Surrogate-model predictions

zinc(II) oxide, substitutional As impurity at the Zn site neighboring an O vacancy defect (AsZn–VO) by surrogate HSE (remark: shallow levels aren't counted) → (5+/3+) CTL above the VBM 0.06 eV
molybdenite (molybdenum disulphide) (space group P63/mmc), substitutional Nb impurity at the Mo site neighboring a F interstitial (Nb(Mo)–F(i)) by ML-HSE (remark: shallow levels aren't counted) → (-/2-) CTL above the VBM 0.35 eV
4H-silicon carbide (space group P63mc), substitutional O impurity at the C site neighboring a Li interstitial (O(C)–Li(i)) by ML-estimated HSE (remark: shallow levels aren't counted) → (+/0) CTL above the VBM 3.07 eV
sinoite (disilicon dinitride oxide), substitutional Mn impurity at the Si site neighboring a substitutional P impurity at the Si site (MnSi–PSi) by ML-predicted HSE (remark: shallow levels aren't counted) → (-/3-) CTL above the VBM 5.87 eV
baddeleyite-type hafnia, substitutional N impurity at the O site neighboring a N interstitial (N(O)–N(i)) by surrogate HSE (remark: shallow levels aren't counted) → (0/2-) CTL above the VBM 3.35 eV
indium(III) phosphide, substitutional Nb impurity at the In site neighboring a substitutional S impurity at the P site (NbIn–SP) by ML-HSE (remark: shallow levels aren't counted) → (2+/+) CTL above the VBM 0.39 eV
baddeleyite (zirconium dioxide), substitutional Cl impurity at the O site neighboring a Be interstitial (Cl(O)–Be(i)) by surrogate HSE (remark: shallow levels aren't counted) → (0/-) CTL above the VBM 4.86 eV
silicon, substitutional Ag dopant neighboring a substitutional Ag dopant (AgSi–AgSi) by ML-HSE (remark: shallow levels aren't counted) → (+/0) CTL above the VBM 0.08 eV
aluminum nitride, substitutional Fe impurity at the Al site neighboring a substitutional Zn impurity at the Al site (FeAl–ZnAl) by ML-estimated HSE (remark: shallow levels aren't counted) → (0/-) CTL above the VBM 1.15 eV
tetragonal STO, substitutional Sc impurity at the Ti site neighboring a substitutional Te impurity at the O site (ScTi–TeO) by estimated HSE (remark: shallow levels aren't counted) → (3+/+) CTL above the VBM 1.09 eV
θ-aluminum oxide, substitutional F impurity at the O site neighboring a substitutional Zr impurity at the Al site (FO–ZrAl) by ML-predicted HSE (remark: shallow levels aren't counted) → (+/0) CTL above the VBM 4.88 eV
rutile (titania), substitutional In impurity at the Ti site neighboring a substitutional P impurity at the Ti site (InTi–PTi) by ML-HSE (remark: shallow levels aren't counted) → (+/0) CTL above the VBM 0.35 eV
gallium(III) phosphide, substitutional Ge impurity at the Ga site neighboring a substitutional Mo impurity at the Ga site (GeGa–MoGa) by ML-estimated HSE (remark: shallow levels aren't counted) → (+/0) CTL above the VBM 1.4 eV
gallium(III) nitride, substitutional In impurity at the Ga site neighboring a Cr interstitial (In(Ga)–Cr(i)) by ML-predicted HSE (remark: shallow levels aren't counted) → (3+/2+) CTL above the VBM 0.57 eV
C (space group Fd-3m), Be on C's site next to interstitial Mn by ML-HSE (remark: shallow levels aren't counted) → (0/-) CTL above the VBM 3.23 eV
hexagonal La2O3 (space group P-3m1), C on La's site next to Y on La's site by ML-estimated HSE (remark: shallow levels aren't counted) → (2+/+) CTL above the VBM 0.68 eV
cubic calcium fluoride, substitutional S impurity at the F site neighboring a substitutional Zn impurity at the Ca site (SF–ZnCa) by estimated HSE (remark: shallow levels aren't counted) → (5+/4+) CTL above the VBM 0.08 eV
bixbyite indium(III) oxide, substitutional C impurity at the In site neighboring a substitutional S impurity at the O site (CIn–SO) by ML-predicted HSE (remark: shallow levels aren't counted) → (3+/+) CTL above the VBM 1.49 eV
zinc-blende Si0.5Ge0.5 (space group F-43m), substitutional C impurity at the Si site neighboring a substitutional Pd impurity at the Si site (CSi–PdSi), an ordered alloy by ML-estimated HSE (remark: shallow levels aren't counted) → (0/-) CTL above the VBM 0.52 eV
quartz (silicon dioxide) (space group P3221), N interstitial neighboring the O self-interstitial (N(i)–O(i)) by ML-predicted HSE (remark: shallow levels aren't counted) → (-/3-) CTL above the VBM 6.21 eV
gallium(III) arsenide, substitutional C impurity at the Ga site neighboring a substitutional Y impurity at the Ga site (CGa–YGa) by ML-HSE (remark: shallow levels aren't counted) → (+/0) CTL above the VBM 1.22 eV
rutile GeO2 (space group P42/mnm), Ga on Ge's site next to P on Ge's site by ML-predicted HSE (remark: shallow levels aren't counted) → (+/0) CTL above the VBM 0.04 eV
beta-Ga2O3 (space group C2/m), F on O's site next to interstitial Ga by ML-HSE (remark: shallow levels aren't counted) → (4+/2+) CTL above the VBM 3.04 eV
germanium, substitutional Ag dopant neighboring a substitutional In dopant (AgGe–InGe) by ML-HSE (remark: shallow levels aren't counted) → (0/-) CTL above the VBM 0.19 eV